Machine-learning estimates, not calculations

film of TiAl3(101) on PbS(111)
functional: surrogate r2SCAN+rVV10
remark: this method failed a lab check: work of separation
interfacial work of separation: 1.38 J m⁻²

Cmcm NiB(010) on I-42d CdGeAs2(100)
functional: surrogate r2SCAN+rVV10
remark: this method failed a lab check: work of separation
interfacial work of separation: 1.41 J m⁻²

W2C(101) covered by Rh(001)
functional: surrogate r2SCAN+rVV10
remark: this method has passed no lab check, and failed one on pairs that react
interfacial work of separation: 5.13 J m⁻²

film of MgB2(10-10) on BaZrO3(110)
functional: surrogate r2SCAN+rVV10
remark: this method failed a lab check: work of separation
interfacial work of separation: 1.84 J m⁻²

film of monoclinic HfZrO4(001) [ferroelectric hafnia (100)] on ScAlN2(010) [wurtzite (10-10)]
functional: surrogate r2SCAN+rVV10
interfacial work of separation: 2.11 J m⁻²

LiYF4(101) covered by Os(0001)
functional: surrogate r2SCAN+rVV10
remark: this method failed a lab check: a work of adhesion's change between two substrates
interfacial work of separation: 0.64 J m⁻²

P63/mmc Cr2AlC(0001) on P21 Te2O5(10-1)
functional: surrogate r2SCAN+rVV10
remark: this method failed a lab check: work of separation
interfacial work of separation: 3.61 J m⁻²

Pm-3m LaCd(110) on Cmc21 BaZnF4(110)
functional: surrogate r2SCAN+rVV10
remark: this method failed a lab check: work of separation
interfacial work of separation: 1.66 J m⁻²